Estimates for ideal, clean interfaces

Crystal, Theory, Remark, Ideal work of separation [J/m^2]
W(110) on B-ended ScB2(0001) (aluminium diboride structure), ML-estimated r2SCAN+rVV10, "this method has passed no lab check, and failed one on pairs that react", 6.47
β-In2S3(001)/cubic Cu3VS4(100) interface, ML-estimated r2SCAN+rVV10, -, 0.85
cubic CoSi2(110)/cubic SrPd2(111) interface, ML-estimated r2SCAN+rVV10, -, 2.32
cubic PbTiO3(110)/rhombohedral NaScO2(10-14) interface, ML-estimated r2SCAN+rVV10, -, 1.05
Fm-3m Al(100) on P41212 MgAs4(101), ML-estimated r2SCAN+rVV10, this method failed a lab check: work of separation, 0.86
I4/mmm WSi2(001) on Fm-3m Rb2Se(110), ML-estimated r2SCAN+rVV10, this method failed a lab check: work of separation, 0.74
orthorhombic SrH2(001)/rhombohedral LaCuO2(01-12) interface, ML-estimated r2SCAN+rVV10, -, 1.14
β-W(111)/cubic CoAl(111) interface, ML-estimated r2SCAN+rVV10, -, 6.86
monoclinic Ni3Sn4(001)/rock-salt InTe(100) interface, ML-estimated r2SCAN+rVV10, -, 1.03
Fddd TiGe2(111) on Cmce KO(110), ML-estimated r2SCAN+rVV10, this method failed a lab check: work of separation, 0.69
Hf(0001) on a Sr-terminated SrZrO3(010) substrate, ML-estimated r2SCAN+rVV10, this method failed a lab check: a work of adhesion's change between two substrates, 1.33
hexagonal LiPd(10-10)/hexagonal Zr5Al3C(10-10) interface, ML-estimated r2SCAN+rVV10, -, 3.43
rhombohedral B13C2(0001)/fcc Ag(111) interface, ML-estimated r2SCAN+rVV10, -, 2.24
413 MAX phase AlTi4N3(0001)/orthorhombic Cs2S3(110) interface, ML-estimated r2SCAN+rVV10, this method failed a lab check: work of separation, 1.47
tetragonal Mo3B2(201)/cubic RuAl(110) interface, ML-estimated r2SCAN+rVV10, -, 5.14
P63/mmc AuSn(10-10) on Fm-3m CsH(100), ML-estimated r2SCAN+rVV10, this method failed a lab check: work of separation, 0.66
orthorhombic CaSO4(100)/trigonal InSiTe3(0001) interface, ML-estimated r2SCAN+rVV10, -, 0.24
γ′-Cu3Al(100)/ε-GaSe(0001) interface, ML-estimated r2SCAN+rVV10, this method failed a lab check: work of separation, 0.34
I-42d CuAlS2(101) on Fm-3m KCl(100), ML-estimated r2SCAN+rVV10, -, 0.31
Ca(111) on a CaZrO3(001) substrate, ML-estimated r2SCAN+rVV10, this method failed a lab check: a work of adhesion's change between two substrates, 1.14
Fm-3m Ir(111) on F-43m ScPdSb(110), ML-estimated r2SCAN+rVV10, this method failed a lab check: work of separation, 3.35
orthorhombic SrNbO3(100)/cubic La2O3(110) interface, ML-estimated r2SCAN+rVV10, this method failed a lab check: work of separation, 1.4
hexagonal TiB2(0001)/cubic Ir(110) interface, ML-estimated r2SCAN+rVV10, -, 6.86
P63/mmc InGaO3(10-12) on Cmc21 Ag2GeS3(100), ML-estimated r2SCAN+rVV10, -, 0.46
P63/mmc Re(10-10) on P213 PtAl(110), ML-estimated r2SCAN+rVV10, -, 3.74
Pm-3m TiTc(100) on Fm-3m ThP(100), ML-estimated r2SCAN+rVV10, -, 3.3
monoclinic CuAl(11-2)/cubic CsH(110) interface, ML-estimated r2SCAN+rVV10, this method failed a lab check: work of separation, 1.08
hexagonal PtSb(10-11)/SiC(100) [F-43m] interface, ML-estimated r2SCAN+rVV10, this method failed a lab check: work of separation, 3.89
α2-Ti3Al(0001)/hexagonal LaCu2(10-10) interface, ML-estimated r2SCAN+rVV10, -, 3.07
tetragonal YSi2(103)/tetragonal NbP(103) interface, ML-estimated r2SCAN+rVV10, -, 2.01
tetragonal TaAs(101)/trirutile MgSb2O6(001) interface, ML-estimated r2SCAN+rVV10, this method failed a lab check: work of separation, 2.82
tetragonal NbP(001)/hexagonal CaIn2P2(0001) interface, ML-estimated r2SCAN+rVV10, this method failed a lab check: work of separation, 2.67